According to ML-r²SCAN+rVV10, amorphous Sc37Si35Ba28 oxide (remark: a learned potential made the glass) has a formation energy per atom of -3.4 eV per atom.
According to ML-r²SCAN, amorphous P82B9Ta4Hf5 (remark: a learned potential made the glass) has a formation energy per atom of -0.2 eV per atom.
According to ML-r²SCAN+rVV10, a-Ge–Si–Se (16 at.% Ge, 28 at.% Si and 56 at.% Se) (remark: a learned potential made the glass) has a formation energy per atom of -0.3 eV per atom.
At the ML-r²SCAN+rVV10 level, a-HfSiON (25.2 at.% Hf, 8.8 at.% Si, 62 at.% O and 4 at.% N) (remark: a learned potential made the glass) shows a formation energy per atom of -3.4 eV per atom.
At the ML-r²SCAN+rVV10 level, a-Ge–P–Te (29 at.% Ge, 8 at.% P and 63 at.% Te) (remark: a learned potential made the glass) shows a formation energy per atom of 0.1 eV per atom.
At the ML-r²SCAN+rVV10 level, a-SiLaBON (30.7 at.% Si, 5.2 at.% La, 1.5 at.% B, 44.4 at.% O and 18.1 at.% N) (remark: a learned potential made the glass) shows a formation energy per atom of -2.4 eV per atom.
According to ML-r²SCAN+rVV10, amorphous Ti64Ge20Ta16 oxide (remark: a learned potential made the glass) has a formation energy per atom of -2.9 eV per atom.
According to ML-r²SCAN+rVV10, amorphous Si54Ge31Al15 oxide (remark: a learned potential made the glass) has a formation energy per atom of -2.6 eV per atom.
According to ML-r²SCAN+rVV10, amorphous Ag64Al20Ca12Li4 oxide (remark: a learned potential made the glass) has a formation energy per atom of -1.6 eV per atom.
According to ML-r²SCAN+rVV10, amorphous Y58Si30Fe12 oxide (remark: a learned potential made the glass) has a formation energy per atom of -3.5 eV per atom.
At the ML-r²SCAN+rVV10 level, amorphous Zr81Ca13Mg6 oxide (remark: a learned potential made the glass) shows a formation energy per atom of -3.6 eV per atom.
According to ML-r²SCAN+rVV10, amorphous Al60Sc21Si14Hf5 oxynitride with 44% N (remark: a learned potential made the glass) has a formation energy per atom of -2.4 eV per atom.
At the ML-r²SCAN+rVV10 level, a-As–Sb–S (36 at.% As, 38 at.% Sb and 26 at.% S) (remark: a learned potential made the glass) shows a formation energy per atom of 0.0 eV per atom.
According to ML-r²SCAN+rVV10, amorphous silicon niobium oxide (Nb/(Si+Nb) = 0.1) (remark: a learned potential made the glass) has a formation energy per atom of -3.0 eV per atom.
According to ML-r²SCAN+rVV10, a-Ge–Si–Te–Se (4 at.% Ge, 7 at.% Si, 58 at.% Te and 31 at.% Se) (remark: a learned potential made the glass) has a formation energy per atom of 0.0 eV per atom.
According to ML-r²SCAN+rVV10, amorphous B53Zr47 oxynitride with 22% N (remark: a learned potential made the glass) has a formation energy per atom of -2.6 eV per atom.
According to ML-r²SCAN+rVV10, amorphous zinc indium tungsten silicon oxide (In/(Zn+In+W+Si) = 0.3, W/(Zn+In+W+Si) = 0.1, Si/(Zn+In+W+Si) = 0.04) (remark: a learned potential made the glass) has a formation energy per atom of -1.8 eV per atom.
At the ML-r²SCAN level, Fe–Nb–Co metallic glass (47 at.% Fe, 31 at.% Nb and 22 at.% Co) (remark: a learned potential made the glass) shows a formation energy per atom of 0.1 eV per atom.
According to ML-r²SCAN, Ti–Ni–Hf–Cu metallic glass (33 at.% Ti, 26 at.% Ni, 22 at.% Hf and 19 at.% Cu) (remark: a learned potential made the glass) has a formation energy per atom of -0.2 eV per atom.
According to ML-r²SCAN+rVV10, amorphous B40H37N11Si12 at 2.345 g/cm³ (remark: a learned potential made the glass) has a formation energy per atom of 0.0 eV per atom.
At the ML-r²SCAN+rVV10 level, a-Ca–N (55 at.% Ca and 45 at.% N, 2.973 g/cc) (remark: a learned potential made the glass) shows a formation energy per atom of -0.8 eV per atom.
At the ML-r²SCAN+rVV10 level, amorphous zinc indium aluminum oxide (In/(Zn+In+Al) = 0.2, Al/(Zn+In+Al) = 0.09) (remark: a learned potential made the glass) shows a formation energy per atom of -1.8 eV per atom.
At the ML-r²SCAN level, amorphous Zr59Fe27Pd14 (remark: a learned potential made the glass) shows a formation energy per atom of -0.1 eV per atom.
At the ML-r²SCAN+rVV10 level, amorphous Al88P12 oxide (remark: a learned potential made the glass) shows a formation energy per atom of -3.1 eV per atom.